Task: estimate the ML-r2SCAN+rVV10 result for sodium arsenide (space group P6_3/mmc, hexagonal).
Answer: conduction-band effective mass 0.119 m0

Q: What does ML-r2SCAN+rVV10 give for UBa2Na3Se6 (space group C2/m, monoclinic)?
A: The conduction-band effective mass is 8.1 m0.

Q: What does ML-r2SCAN+U+rVV10 give for MnNaBr3 (space group R-3, rhombohedral)?
A: The conduction-band effective mass is 5.1 m0.

Task: estimate the ML-r2SCAN+rVV10 result for SeBr3Cl (space group Pmn2_1, orthorhombic).
Answer: conduction-band effective mass 1.31 m0

Task: estimate the ML-r2SCAN result for OsKCs2O6 (space group Pmn2_1, orthorhombic).
Answer: conduction-band effective mass 14.1 m0

Q: What does ML-r2SCAN+rVV10 give for GaAgGeSiP4 (space group I-4, tetragonal)?
A: The conduction-band effective mass is 0.37 m0.

Task: estimate the ML-r2SCAN result for Cr2Hf2O7 (space group P-1, triclinic).
Answer: conduction-band effective mass 2.58 m0

Q: What does ML-r2SCAN+rVV10 give for C8H6Mg2O6S3 (space group P2_1/m, monoclinic)?
A: The conduction-band effective mass is 3.8 m0.

Q: What does ML-r2SCAN+rVV10 give for K2PaF6 (space group P21/c)?
A: The conduction-band effective mass is 18.7 m0.

Q: What does ML-r2SCAN+rVV10 give for PdTcCs4Br5Cl5 (space group Amm2, orthorhombic)?
A: The conduction-band effective mass is 5.4 m0.

Task: estimate the ML-r2SCAN+rVV10 result for ThPbLi2Te4 (space group P2/m, monoclinic).
Answer: conduction-band effective mass 0.63 m0

Task: estimate the ML-r2SCAN+U result for RhCoCsF6 (space group Imma, orthorhombic).
Answer: conduction-band effective mass 3.2 m0

Q: What does ML-r2SCAN+rVV10 give for Rb8OBr3Cl3 (space group R-3m, rhombohedral)?
A: The conduction-band effective mass is 0.47 m0.

Q: What does ML-r2SCAN+rVV10 give for C13H10SrN5O8 (space group P1, triclinic)?
A: The conduction-band effective mass is 14.0 m0.

Task: estimate the ML-r2SCAN result for InAuRb2H6 (space group Cm, monoclinic).
Answer: conduction-band effective mass 0.69 m0

Q: What does ML-r2SCAN give for Ba3B4H12O3 (space group Cmc2_1, orthorhombic)?
A: The conduction-band effective mass is 1.06 m0.

Q: What does ML-r2SCAN give for Rb2BaO2 (space group Fddd, orthorhombic)?
A: The conduction-band effective mass is 0.43 m0.

Q: What does ML-r2SCAN+rVV10 give for SnRb4Br6 (space group R-3c, rhombohedral)?
A: The conduction-band effective mass is 1.60 m0.

Q: What does ML-r2SCAN+rVV10 give for Cd2LaNaI6 (space group C2/m, monoclinic)?
A: The conduction-band effective mass is 1.33 m0.

Task: estimate the ML-r2SCAN+rVV10 result for LaAg3(CN)6·3H2O (space group P6_3/mcm, hexagonal).
Answer: conduction-band effective mass 0.59 m0

Q: What does ML-r2SCAN+U give for PbSn4CdBa2F16 (space group P1, triclinic)?
A: The conduction-band effective mass is 1.34 m0.

Q: What does ML-r2SCAN+U give for BiNdO3 (space group Pnma, orthorhombic)?
A: The conduction-band effective mass is 1.04 m0.

Q: What does ML-r2SCAN give for AuAg7BaF14 (space group P2_1/m, monoclinic)?
A: The conduction-band effective mass is 6.6 m0.

Task: estimate the ML-r2SCAN result for CsTi2SbO6 (space group P63).
Answer: conduction-band effective mass 4.8 m0

Task: estimate the ML-r2SCAN+rVV10, without spin-orbit coupling, over all directions result for Ag2GaInCd4Te8 (space group P-1, triclinic).
Answer: conduction-band effective mass 0.102 m0

Task: estimate the ML-r2SCAN, without spin-orbit coupling, over all directions result for Cs6KBa3HI14 (space group P212121).
Answer: conduction-band effective mass 1.74 m0

Task: estimate the ML-r2SCAN result for SnGaO3 (space group P-31m, trigonal).
Answer: conduction-band effective mass 0.274 m0

Q: What does ML-r2SCAN+rVV10 give for Zn4MnSi2Te7 (space group I-4, tetragonal)?
A: The conduction-band effective mass is 1.11 m0.

Q: What does ML-r2SCAN+rVV10 give for Ba3SrY4Se8Cl4 (space group P1)?
A: The conduction-band effective mass is 0.73 m0.

Task: estimate the ML-r2SCAN+rVV10 result for Te44H30Ga4 (space group P-1, triclinic).
Answer: conduction-band effective mass 1.02 m0

Task: estimate the ML-r2SCAN+rVV10 result for CaSeO4 (space group P21/c).
Answer: conduction-band effective mass 0.58 m0

Task: estimate the ML-r2SCAN+rVV10 result for C9H12N2O (space group P2_1, monoclinic).
Answer: conduction-band effective mass 4.9 m0